- Ta6IrGa3 (Amm2, orthorhombic): ML-DFT (r2SCAN) volume-normalised absorption cross-section of a small spherical particle in water over 400–700 nm 11.6 μm²/μm³
- La2In4PdSn3 (P-4m2): ML-DFT (r2SCAN) volume-normalised absorption cross-section of a small spherical particle in water over 400–700 nm 13.6 μm²/μm³
- Ca3InGa2 (P4/mmm, tetragonal): ML-DFT (r2SCAN) volume-normalised absorption cross-section of a small spherical particle in water over 400–700 nm 25.3 μm²/μm³
- Hf4MgAgZn2 (R-3m, rhombohedral): ML-DFT (r2SCAN) volume-normalised absorption cross-section of a small spherical particle in water over 400–700 nm 15.0 μm²/μm³